crystal  symmetry  theory  hole effective mass mh* [m_e]
monoclinic Ga4CaO7  P2_1/m  ML-DFT-r2SCAN  3.9